Machine-learning estimates, not calculations

We ran ML-estimated r²SCAN+rVV10 on a film of CrO2(100) on Sr3BiN(110) (remark: this method failed a lab check: work of separation) and found that its work of interfacial separation is 1.99 J m⁻².
We ran ML-estimated r²SCAN+rVV10 on a film of NiAl(110) on LaFeO3(100) (remark: this method failed a lab check: work of separation) and found that its work of interfacial separation is 1.54 J m⁻².
When a film of BiO2(111) on SiO2(110) [I-42d] is calculated with ML-estimated r²SCAN+rVV10, the work of interfacial separation is 2.17 J m⁻².
We ran ML-estimated r²SCAN+rVV10 on P4/mmm CoPt(001) on P63/mmc Na3Sb(10-10) (remark: this method failed a lab check: work of separation) and found that its work of interfacial separation is 1.69 J m⁻².
When Pm-3m TbHg(100) on Cmcm SrSn(010) is calculated with ML-estimated r²SCAN+rVV10, the work of interfacial separation is 1.29 J m⁻².
When a film of Ba2SnO4(001) on RuAl2(111) is calculated with ML-estimated r²SCAN+rVV10, the work of interfacial separation is 1.05 J m⁻².
We ran ML-estimated r²SCAN+rVV10 on F-43m VFeSb(100) on Pbca PdS2(001) and found that its work of interfacial separation is 1.5 J m⁻².
When a film of K2Te(110) on InGaP2(112) [zincblende (110)] is calculated with ML-estimated r²SCAN+rVV10, the work of interfacial separation is 0.65 J m⁻².
We ran ML-estimated r²SCAN+rVV10 on Pt(001) on MoB2(10−14) (rhombohedral MoB2 structure) (remark: this method has passed no lab check, and failed one on pairs that react) and found that its work of separation (WoS) is 4.39 J m⁻².
We ran ML-estimated r²SCAN+rVV10 on a film of Zn(0001) on Ag2ZnSnS4(001) (remark: this method failed a lab check: work of separation) and found that its work of interfacial separation is 0.84 J m⁻².
When Im-3m V(100) on Fm-3m TbN(100) is calculated with ML-estimated r²SCAN+rVV10 (remark: this method failed a lab check: work of separation), the work of interfacial separation is 2.9 J m⁻².
When a film of ilmenite-type CaSnO3(10-14) on GdScO3(001) is calculated with ML-estimated r²SCAN+rVV10, the work of interfacial separation is 2.43 J m⁻².
When a film of Nb2B3(010) on LaTe(100) is calculated with ML-estimated r²SCAN+rVV10, the work of interfacial separation is 2.07 J m⁻².
We ran ML-estimated r²SCAN+rVV10 on a film of MoSi2(001) on LiGa(100) and found that its work of interfacial separation is 2.24 J m⁻².
When a film of VNi3(112) on Cu2GeSe3(010) is calculated with ML-estimated r²SCAN+rVV10 (remark: this method failed a lab check: work of separation), the work of interfacial separation is 2.5 J m⁻².
When Pnma PtSi(101) on I41/a CaZnF4(001) is calculated with ML-estimated r²SCAN+rVV10 (remark: this method failed a lab check: work of separation), the work of interfacial separation is 0.66 J m⁻².